Estimates for ideal, clean interfaces

Compound & Method & Remark & Result \\
\hline
cubic Laves phase HfMo2(110) grown on rhombohedral Bi4Se3(0001) & estimated r2SCAN+rVV10 & - & separation work 3.1 J m-2 \\
NaCl-type NdTe(100) grown on hexagonal La10Si8O3(10-10) & estimated r2SCAN+rVV10 & - & separation work 1.2 J m-2 \\
cubic ZrRu(100) grown on cubic TaN(100) & estimated r2SCAN+rVV10 & - & separation work 5.2 J m-2 \\
F-43m CdSe(110) on P63/mmc K3Sb(0001) & estimated r2SCAN+rVV10 & - & separation work 0.3 J m-2 \\
film of Pd(001) on Ru-terminated RuSi(111) & estimated r2SCAN+rVV10 & this method has passed no lab check, and failed one on pairs that react & ideal work of separation (W_sep) 3.6 J m-2 \\
rhombohedral BiAlO3(11-20) grown on orthorhombic LaGaO3(100) & estimated r2SCAN+rVV10 & - & separation work 3.1 J m-2 \\
R-3m RbTbSe2(10-14) on Fm-3m CeO2(111) & estimated r2SCAN+rVV10 & - & separation work 0.6 J m-2 \\
fcc Au(111) grown on hexagonal Co(10-10) & estimated r2SCAN+rVV10 & - & separation work 3.1 J m-2 \\
TiO2(101) [I4_1/amd] grown on monoclinic HfSe3(10-1) & estimated r2SCAN+rVV10 & - & separation work 0.7 J m-2 \\
cubic CoAl(110) grown on cementite-type Cr3C(010) & estimated r2SCAN+rVV10 & - & separation work 4.9 J m-2 \\
film of Tl(0001) on Sc-terminated ScB2(11−21) & estimated r2SCAN+rVV10 & this method has passed no lab check, and failed one on pairs that react & ideal work of separation (W_sep) 1.3 J m-2 \\
hexagonal Ta4AlC3(0001) grown on β′-TaRu(101) & estimated r2SCAN+rVV10 & - & separation work 4.8 J m-2 \\
film of K(110) on Mo-terminated Mo3Si(001) & estimated r2SCAN+rVV10 & this method has passed no lab check, and failed one on pairs that react & ideal work of separation (W_sep) 1 J m-2 \\
cubic LaSn3(110) grown on TiSi2-type RuAl2(111) & estimated r2SCAN+rVV10 & this method failed a lab check: work of separation & separation work 1.9 J m-2 \\
film of In(101) on Re-terminated ReB2(0001) & estimated r2SCAN+rVV10 & this method has passed no lab check, and failed one on pairs that react & ideal work of separation (W_sep) 2.9 J m-2 \\
InSe(0001) [P6_3/mmc] grown on P-AuBr(001) & estimated r2SCAN+rVV10 & - & separation work 0.2 J m-2 \\
tetragonal TiSb2(101) grown on trigonal TiTe2(0001) & estimated r2SCAN+rVV10 & - & separation work 0.6 J m-2 \\
hexagonal Be(10-10) grown on AlB2-type ThNi2(10-10) & estimated r2SCAN+rVV10 & - & separation work 4.4 J m-2 \\
fcc Co(111) grown on orthorhombic Ag3Sn(001) & estimated r2SCAN+rVV10 & - & separation work 2.5 J m-2 \\
monoclinic Pd7Se2(001) grown on hexagonal TaS2(0001) & estimated r2SCAN+rVV10 & - & separation work 1.3 J m-2 \\
orthorhombic InS(010) grown on trigonal CaZn2P2(0001) & estimated r2SCAN+rVV10 & - & separation work 0.7 J m-2 \\
bcc Na(110) grown on monoclinic BeP2(11-1) & estimated r2SCAN+rVV10 & this method failed a lab check: work of separation & separation work 0.7 J m-2 \\
film of La(001) on N-terminated Ta2N(−12−11) & estimated r2SCAN+rVV10 & this method has passed no lab check, and failed one on pairs that react & ideal work of separation (W_sep) 2.6 J m-2 \\
cubic NiMnSb(110) grown on rhombohedral Ti8C5(01-15) & estimated r2SCAN+rVV10 & - & separation work 2.6 J m-2 \\
tetragonal Hf2Ge(101) grown on orthorhombic BaPd(111) & estimated r2SCAN+rVV10 & - & separation work 1.8 J m-2 \\
hexagonal YB2(10-11) grown on rhombohedral AgInO2(01-12) & estimated r2SCAN+rVV10 & this method failed a lab check: work of separation & separation work 2.8 J m-2 \\
cubic TaC(100) grown on fcc Co(111) & estimated r2SCAN+rVV10 & - & separation work 3.1 J m-2 \\
orthorhombic PdGe(101) grown on CrB-type TaB(111) & estimated r2SCAN+rVV10 & - & separation work 3.2 J m-2 \\
Pnma BiF3(010) on R-3m KLaTe2(01-12) & estimated r2SCAN+rVV10 & - & separation work 0.9 J m-2 \\
cubic ScAl3(110) grown on chalcopyrite MgGeP2(101) & estimated r2SCAN+rVV10 & this method failed a lab check: work of separation & separation work 1.6 J m-2 \\
film of Pt(111) on Y2SiO5(−111) & estimated r2SCAN+rVV10 & this method failed a lab check: a work of adhesion's change between two substrates & ideal work of separation (W_sep) 1.2 J m-2 \\
R-3m LiPb(01-12) on I4/m Nb5Te4(100) & estimated r2SCAN+rVV10 & - & separation work 0.4 J m-2 \\